A fitted model's guesses for materials that may not exist (not first-principles results).

Calculations on Al1 Cu2 In1 Se4 (#82) with ML-r2SCAN yield a m_h* (ab plane) of 0.9 m_0.
Calculations on Br6 Cs1 Sn1 Y1 (#149) with ML-r²SCAN+rVV10 yield a m_h* (ab plane) of 9 m_0.
Calculations on Ge2 Ni1 O24 P6 Ti3 (#146) with ML-r²SCAN+U yield a m_h* (ab plane) of 13 m_0.
With ML-r²SCAN+rVV10, we obtain for Cl6 H16 Hg1 N4 (#128) a m_h* (ab plane) of 4 m_0.
Calculations on Cs2 O12 Pb1 Te3 (#166) with ML-r2SCAN yield a m_h* (ab plane) of 5 m_0.
Calculations on F8 La1 Na2 Y1 (#119) with ML-r2SCAN yield a m_h* (ab plane) of 5 m_0.
With ML-r2SCAN, we obtain for Ag2 Ge1 O6 Te1 (#148) a m_h* (ab plane) of 4 m_0.
Calculations on Gd2 K2 Se1 Te3 (#156) with ML-r²SCAN+rVV10 yield a m_h* (ab plane) of 0.5 m_0.
Calculations on Ca2IClF2 (P4mm) with ML-r²SCAN+rVV10 yield a m_h* (ab plane) of 0.9 m_0.
Calculations on Ca2 Ir1 O6 Zn1 (#146) with ML-r2SCAN yield a m_h* (ab plane) of 3 m_0.
Calculations on Cs3 F8 Te1 (#121) with ML-r2SCAN yield a m_h* (ab plane) of 15 m_0.
With ML-r2SCAN, we obtain for LiAl11O17 (R3m) a m_h* (ab plane) of 6 m_0.
Calculations on Ag2 Cl4 Cs1 Na1 (#121) with ML-r²SCAN+rVV10 yield a m_h* (ab plane) of 0.8 m_0.
Calculations on Sr3MgIrO6 (R-3c) with ML-r2SCAN yield a m_h* (ab plane) of 4 m_0.
Calculations on Bi2 Cr1 Lu1 O6 (#97) with ML-r²SCAN+U yield a m_h* (ab plane) of 4 m_0.
Calculations on Cl1 Rh1 Se1 (#156) with ML-r²SCAN+rVV10 yield a m_h* (ab plane) of 1.7 m_0.
With ML-r2SCAN, we obtain for Ca1 Cs1 H4 Na1 (#107) a m_h* (ab plane) of 2.0 m_0.
Calculations on BaSnNP (R3m) with ML-r2SCAN yield a m_h* (ab plane) of 0.9 m_0.
Calculations on F8 Sr1 Y2 (#121) with ML-r2SCAN yield a m_h* (ab plane) of 8 m_0.
Calculations on SrYbGe4N7 (P63mc) with ML-r2SCAN yield a m_h* (ab plane) of 6 m_0.
Calculations on H1 La1 Na1 Sb1 (#156) with ML-r2SCAN yield a m_h* (ab plane) of 0.7 m_0.
With ML-r²SCAN+U+rVV10, we obtain for Cl6 In1 Li1 V1 (#149) a m_h* (ab plane) of 11 m_0.
With ML-r2SCAN, we obtain for Al1 N4 P1 Zn2 (#82) a m_h* (ab plane) of 1.2 m_0.
With ML-r2SCAN, we obtain for Au6 Ba2 La6 O21 Sr1 (#136) a m_h* (ab plane) of 4 m_0.